* CaMg5P4 in P-3m1: ML-r2SCAN+rVV10, quasi-harmonic to first order mean linear thermal expansion at 300 K by r2SCAN 13.5 10⁻⁶/K
* Ta4NbPd in P2_1/c: ML-r²SCAN plasma frequency 4.25 eV
* TiTa10Nb3C7 in P3: ML-r²SCAN bulk modulus 259 GPa
* amorphous Al27.8W6.5Bi1.8O63.9: ML-r2SCAN+rVV10 (remark: a learned potential made the glass) density 4.50 g/cm³
* β-Ga0.5Al1.5O3–β-Al0.5In0.25Ga1.25O3 heterointerface, strained to β-Al0.5Ga1.5O3 (−201): an ML model of a dielectric-dependent hybrid with spin–orbit coupling (remark: this method failed a lab check) electron barrier from the first layer into the second -0.99 eV
* (11-1) Ba5SiO4Cl6 surface in C2/c, from the bulk band edges: ML-r²SCAN ionization energy 5.76 eV
* (520) Ta3Mg2N surface in P4_132: ML-PBEsol surface energy 2.20 J/m²
* (101) BiMnCrO6 surface in P4_2nm: ML-r2SCAN+U+rVV10 ionization energy 6.28 eV
* In0.1875Ga0.8125As0.1875Sb0.8125–CdTe heterointerface, strained to ZnTe (001): ML-HSE06 with spin–orbit coupling (remark: this method failed a lab check) electron barrier from the first layer into the second 0.36 eV
* CdCu6O7 in C2: ML-r²SCAN electronic permittivity by r2SCAN 7.44
* (112) Th2CdP2O2 surface in P-4m2: ML-r²SCAN ionization energy 4.11 eV
* Y3Cr2Cu3S10 in R-3: ML-r²SCAN bulk modulus 81 GPa